Surrogate-model predictions

baddeleyite-type HfO2, nearest-neighbor Be_i–Zr_Hf pair by ML-HSE06 => binding energy E_b for neutral defects (positive = bound) 0.11 eV
zinc-blende InP, carbon diffusing interstitially, q=-2 by ML-HSE06 => migration barrier 1.47 eV
α-quartz SiO2 [P3221, No. 154], nearest-neighbor Lu_Si–Li_Si pair by surrogate HSE06 => binding energy E_b for Fermi level in the middle of the gap (positive = bound) 0.92 eV
2H-MoS2, nearest-neighbor H_i–Ba_Mo pair by ML-predicted HSE06 => binding energy E_b for Ba_Mo^2- + H_i^+ → (Ba_Mo–H_i)^- (positive = bound) 1.45 eV
cubic Sc2O3 [Ia-3, No. 206], nearest-neighbor Vac_O–K_Sc pair by estimated HSE06 (remark: shallow levels aren't counted) => (-/2-) charge transition level below the CBM 0.56 eV
3C-SiC, nickel diffusing interstitially, q=+1 by ML-predicted r²SCAN => migration barrier 1.85 eV
diamond cubic Si [Fd-3m, No. 227], nearest-neighbor Cl_Si–B_Si pair by ML-HSE06 => binding energy E_b for neutral defects (positive = bound) 1.69 eV
wurtzite ZnO [P63mc, No. 186], nearest-neighbor As_O–Ag_Zn pair by estimated HSE06 => binding energy E_b for Ag_Zn^- + As_O^0 → (Ag_Zn–As_O)^- (positive = bound) 0.59 eV
wurtzite AlN, nearest-neighbor Sn_Al–Hf_Al pair by estimated HSE06 => binding energy E_b for Hf_Al^+ + Sn_Al^+ → (Hf_Al–Sn_Al)^2+ (positive = bound) -0.56 eV
sinoite (Si2N2O), nearest-neighbor Zn_Si–Sn_Si pair by ML-HSE06 (remark: shallow levels aren't counted) => (0/-) charge transition level below the CBM 5.44 eV
h-BN [P63/mmc], As on N's site next to interstitial K by ML-HSE06 => binding energy E_b for As_N^0 + K_i^0 → (As_N–K_i)^0 (positive = bound) 1.55 eV
cubic ZnS, nearest-neighbor Sb_Zn–Na_Zn pair by ML-predicted HSE06 (remark: shallow levels aren't counted) => (0/-) charge transition level above the VBM 2.85 eV
HfZrO4 [Pc], interstitial Co next to interstitial Co, an ordered alloy by ML-HSE06 => binding energy E_b for Fermi level at the conduction band minimum (positive = bound) 0.5 eV
zircon-type HfSiO4, nearest-neighbor Mn_i–Zr_Si pair by surrogate HSE06 (remark: shallow levels aren't counted) => (+/0) charge transition level above the VBM 4.31 eV
cubic GaAs, nearest-neighbor Mo_Ga–Mg_Ga pair by ML-estimated HSE06 => binding energy E_b for Mg_Ga^- + Mo_Ga^2+ → (Mg_Ga–Mo_Ga)^+ (positive = bound) 0.54 eV
Y2O3 [Ia-3], Mn migration by the interstitial mechanism, bixbyite, charge +1 by ML-r²SCAN => migration barrier 0.8 eV
orthorhombic YF3, iron diffusing interstitially, q=+1 by ML-predicted r²SCAN => migration barrier 1.15 eV
baddeleyite (ZrO2), nearest-neighbor Si_Zr–P_Zr pair by ML-estimated HSE06 (remark: shallow levels aren't counted) => (3+/2+) charge transition level above the VBM 0.21 eV
bixbyite In2O3, nearest-neighbor Co_i–Hf_In pair by estimated HSE06 (remark: shallow levels aren't counted) => (3+/2+) charge transition level above the VBM 1.55 eV
beta-Ga2O3 [C2/m], Ti on Ga's site next to interstitial Co by ML-estimated HSE06 => binding energy E_b for neutral defects (positive = bound) 0 eV
diamond-cubic Ge, nearest-neighbor Cr_i–Ca_Ge pair by estimated HSE06 => binding energy E_b for Ca_Ge^2- + Cr_i^+ → (Ca_Ge–Cr_i)^- (positive = bound) 0.97 eV
wurtzite GaN [P63mc, No. 186], nearest-neighbor N_i–Y_Ga pair by ML-predicted HSE06 (remark: shallow levels aren't counted) => (0/-) charge transition level below the CBM 0.79 eV
beta-Si3N4 [P63/m], Sn on Si's site next to Ti on Si's site by surrogate HSE06 => binding energy E_b for Sn_Si^2- + Ti_Si^0 → (Sn_Si–Ti_Si)^2- (positive = bound) 0.45 eV
MgO [Fm-3m, No. 225], nearest-neighbor N_O–Cl_O pair by surrogate HSE06 => binding energy E_b for Cl_O^+ + N_O^- → (Cl_O–N_O)^0 (positive = bound) 0.48 eV